As3ReS6F3 (P63/m, #176), (10-10) surface plane by ML-r2SCAN+rVV10 → IP 5.9 eV
Ni(IO3)2·H2O (P21/c, #14), (011) surface plane by ML-DFT-r2SCAN → IP 6.5 eV
PbY2ZrO6 (R3), (2-1-16) surface by ML-DFT-r2SCAN → IP 4.9 eV
Mg2Sn3O7 (I-4m2, #119), (105) surface plane by ML-DFT-r2SCAN → IP 5.1 eV
BaSrZrS4 (I4mm, #107), (100) surface plane by ML-r2SCAN+rVV10 → IP 5.1 eV
ScAlO3 (Pmc21, #26), (110) surface plane by ML-DFT-r2SCAN → IP 6.7 eV
FeGaO3 (R-3, #148), (0001) surface plane by ML-DFT-r2SCAN → IP 5.7 eV
ZnSnGeAs2S (Pmn21, #31), (100) surface plane by ML-DFT-r2SCAN → IP 4.9 eV